Estimates for ideal, clean interfaces

tetragonal FePt (101) grown on cubic LiCl (100) / surrogate r²SCAN+rVV10 (remark: this method failed a lab check: work of separation) / ideal work of separation 0.4 J/m2
cubic TiC (100) grown on hexagonal BeO (10-10) / surrogate r²SCAN+rVV10 (remark: this method failed a lab check: work of separation) / ideal work of separation 0.7 J/m2
fcc Pt (110) grown on cubic Fe (111) / surrogate r²SCAN+rVV10 / ideal work of separation 5.03 J/m2
monoclinic PbTi3O7 (001) grown on cubic ZnS (111)A / surrogate r²SCAN+rVV10 / ideal work of separation 0.87 J/m2